Ca$_{3}$Zn$_{2}$O$_{5}$ (calcium zinc oxide) in R$\bar{3}$m, #166; ML-r²SCAN; energy of cohesion: 4.83 eV per atom
C$_{16}$H$_{4}$N$_{2}$S$_{2}$Cl$_{6}$ in P$\bar{1}$, #2; ML-r2SCAN+rVV10; energy of cohesion: 5.16 eV per atom
CaPb$_{2}$S$_{5}$ (calcium lead sulfide) in Pmmn, #59; ML-r2SCAN+rVV10; energy of cohesion: 3.75 eV per atom
intermetallic La$_{2}$Ni$_{6}$Al$_{27}$ in R$\bar{3}$m, #166; ML-r²SCAN; energy of cohesion: 4.21 eV per atom
Cs2ScSb3Se4 in R-3m; ML-r2SCAN+rVV10; energy of cohesion: 3.56 eV per atom
Ag$_{3}$ScBr$_{6}$ (silver scandium bromide) in P2$_{1}$/c, #14; ML-r2SCAN+rVV10; energy of cohesion: 3.25 eV per atom
intermetallic La$_{16}$Fe$_{2}$Ir$_{5}$Au$_{5}$ in I$\bar{4}$, #82; ML-r²SCAN; energy of cohesion: 5.08 eV per atom
intermetallic MnZnRhIn in F$\bar{4}$3m, #216; ML-r²SCAN; energy of cohesion: 3.44 eV per atom
TaSnBaRbO$_{6}$ in F$\bar{4}$3m, #216; ML-r²SCAN; energy of cohesion: 5.80 eV per atom
intermetallic Sr$_{4}$Ca$_{3}$La in Pm$\bar{3}$m, #221; ML-r²SCAN; energy of cohesion: 2.11 eV per atom
PdAlO$_{4}$ (palladium aluminum oxide) in I4$_{1}$md, #109; ML-r²SCAN; energy of cohesion: 4.69 eV per atom
Tb$_{4}$Ni$_{3}$Te$_{2}$Pd in P3m1, #156; ML-r²SCAN; energy of cohesion: 4.84 eV per atom